According to ML-r2SCAN, Be3Ti on amorphous ZrO2 (remark: a learned potential made the glass; this method failed a lab check) has an effective work function of 3.82 eV. According to ML-r2SCAN+rVV10 with HSE06 band edges, fcc Co(110) on a monoclinic Ga2O3(100) substrate (remark: this method failed a lab check) has an electron barrier of 0.28 eV. According to ML-HSE06, LiBTiO4 in P4/nmm has an electronic permittivity of 3.70. According to ML-DD-RSH-CAM, Li replacing Mg in Mg2SiO4 in P-3m1 (remark: further charges may be stable) has a transition level above valence band (0/-1) of 2.67 eV. At the ML-r2SCAN+rVV10 level, Cu(O2)F in C2221 (300 K) shows an isotopically pure lattice thermal conductivity of 8.1 W/(m K). According to ML-r2SCAN, TaMnRhPt in Pmmm has an estimated band gap of 0.00 eV. According to an ML model of the study of adsorption in HSE06 (starting from r2SCAN's structures), the (11-20) surface of LiGaS2 in P3m1 has an adsorption energy of CO by HSE06 of -0.40 eV. At the ML-r2SCAN+rVV10 level, amorphous Nb24Se70Te6 (remark: a learned potential made the glass) shows a formation energy of -0.49 eV/atom. According to ML-PBEsol, Ca4Mn2O in P4/nmm has a resistivity at 300 K of 55 μΩ cm. According to an ML model of the study of adsorption in HSE06+D4 (starting from r2SCAN's structures), the (11-21) surface of Ta3Ti3Ga3Co5 in P-62m has an adsorption energy of H by HSE06+D4 of -1.29 eV. According to ML-HSE06 with spin–orbit coupling, the Al0.75Ga0.25Sb/In0.625Al0.25Ga0.125As0.75Sb0.25 heterojunction, pseudomorphic on InP(001) (remark: this method failed a lab check) has an electron barrier from the first layer into the second of -0.63 eV. At the ML-r2SCAN+rVV10 with HSE06 band edges level, a film of orthorhombic PbZrO3(011) on trigonal CaMg2Sb2(0001) shows a valence offset (film less substrate) of -2.89 eV. At the ML model of a dielectric-dependent hybrid with spin–orbit coupling level, β-Al0.25In0.25Ga1.5O3/β-Al0.75Ga1.25O3 on β-Al0.5In0.5GaO3(−201) (remark: this method failed a lab check) shows a hole barrier from the first layer into the second of 0.14 eV. At the ML-r2SCAN level, Y2Ru2Ir3B4 in Fmmm shows a bulk modulus of 223 GPa. At the ML-r2SCAN level, melt-quenched amorphous Ta–Si–B–P (52 at.% Ta, 25 at.% Si, 6 at.% B and 17 at.% P) (remark: a learned potential made the glass) shows a density of 11.43 g/cm³. According to ML-r2SCAN with HSE06 band edges, the Li/3C-SiC(001) interface (remark: this method failed a lab check) has an electron barrier of 0.42 eV. At the ML-r2SCAN level, the Mo5Si3/InGaP2(001) interface shows an interface energy of 1.12 J/m². According to ML-r2SCAN, quasi-harmonic to first order, ZnUO4 in Cmmm has a mean linear thermal expansion at 300 K by r2SCAN of 8.7 10⁻⁶/K. At the ML-r2SCAN+U level, SrLa2MoO6 in P21/c shows a shear modulus of 48.4 GPa. At the ML-r2SCAN level, Ba5Na2Tl8ZnBr6 in Pmm2 shows an estimated band gap of 0.00 eV. At the ML-r2SCAN+U level, a neutral Cr vacancy in Sr3FeCrO6 in R-3c (μ_Cr at the Cr-rich limit) shows a formation energy of 6.28 eV. At the ML-r2SCAN level, Al2GeO5 in P-1 shows an electron effective mass of 0.42 m_e. At the ML-DD-RSH-CAM level, Br replacing Te in AgSbTe in Pnma (remark: further charges may be stable) shows a transition level above valence band (0/-1) of 0.29 eV. According to ML-r2SCAN with hybrid band edges, Si0.9Fe0.1O1.9 deposited on Si (remark: a learned potential made the glass; this method failed a lab check) has an electron barrier of 2.59 eV. According to ML-r2SCAN+rVV10 on a learned potential's paths, P migration by the vacancy mechanism in FeHg2As2P4 in P21/c (charge: 2, path: the easiest) has a migration barrier of 0.94 eV. At the ML-r2SCAN+D3 level, amorphous Sb18Ge13Si49Te20 (remark: a learned potential made the glass) shows a formation energy of -0.01 eV/atom. At the ML-HSE06 level, the (101) surface of P2SeS2 in P21/c (from the bulk band edges) shows an ionization potential of 6.23 eV. At the ML-r2SCAN+rVV10 with HSE06 band edges level, a B vacancy in K3Rb3B2Sb4 in C2 (remark: further charges may be stable) shows a transition level above valence band (0/-1) of 1.08 eV. At the ML-HSE06 level, amorphous As38Te51Se11 (remark: a learned potential made the glass) shows an estimated gap without tail states of 1.42 eV. According to an ML model of the study of adsorption in HSE06 (starting from r2SCAN's structures), the (11-20) surface of Pm2MgMnO6 in R-3 has an adsorption energy of H by HSE06 of -1.80 eV. At the ML-r2SCAN level, the (001) surface of Cr2SiAsTe2 in P-4m2 shows a work function of 4.83 eV. At the ML-r2SCAN level, a neutral S vacancy in MgCoS2 in I-42d (μ_S at the S-rich limit) shows a formation energy of 4.26 eV.